Estimated by a model fitted to DFT

When vacancy-mediated O diffusion on the C sublattice in SiC (carborundum) (space group #186) (4H, q=-2) is calculated with ML-estimated r2SCAN, the migration barrier is 3.9 eV.

We ran surrogate HSE06 on W diffusing interstitially in Al$_2$O$_3$ (aluminum(III) oxide) (space group #12) (θ-phase, q=+6) and found that its migration barrier is 2.73 eV.